Surrogate-model predictions

When a hydrogen–tungsten defect pair (H_i–W_Hf) in o-HfO2 (Pca2_1) is calculated with ML-predicted hybrid DFT (HSE06), the E_bind for (W_Hf–H_i)⁺¹ formed from W_Hf⁰ + H_i⁺¹ (positive if bound) is 0.14 eV.